Compound, Symmetry, Theory, Remark, Result
Al₆S₇, No. 11, ML-r2SCAN+rVV10, -, "Tr(κL)/3 of the isotopically pure material at 300 K (BTE, r2SCAN functional) 2.20 W/m·K"
Li₄Ga₃Zr₃O₁₂Br, No. 218, ML-hybrid DFT (HSE06), -, predicted band gap 5.80 eV
Zn₃Ni₁₃O₁₆, No. 229, ML-r2SCAN+U, -, valence-band hole effective mass 1.78 m_e
Ga₆Sb₂Se₃S₉, No. 6, ML-r2SCAN+rVV10, -, G-modulus 19.3 GPa
Sc₄Te₇(011̄8) surface, No. 166, ML-r2SCAN+rVV10, -, surface formation energy 0.41 J m-2
ZrPo₂, No. 164, ML-r2SCAN+rVV10, -, mean linear CTE at 300 K 15.5 ppm/°C
Ag₃GaSnO₅, No. 157, ML-r2SCAN+rVV10, -, valence-band hole effective mass 2.32 m_e
magnesium orthostannate, No. 36, ML-r2SCAN0, without LO-TO splitting, ω_max(Γ) 730 cm-1